Estimated by a model fitted to DFT

P63/mmc Ru(10-11) on R3m NiS(10-11) | surrogate r²SCAN+rVV10 | ideal work of separation 3.52 J m-2
Ta2C(10-10)/GeSe(100) | surrogate r²SCAN+rVV10 (remark: this method failed a lab check: work of separation) | ideal work of separation 2.8 J m-2
In(110)/Fe3Al2Si3(001) | surrogate r²SCAN+rVV10 (remark: this method failed a lab check: work of separation) | ideal work of separation 2.38 J m-2
P63/mmc Tb(0001) on R-3m RbNdSe2(10-14) | surrogate r²SCAN+rVV10 (remark: this method failed a lab check: work of separation) | ideal work of separation 1.21 J m-2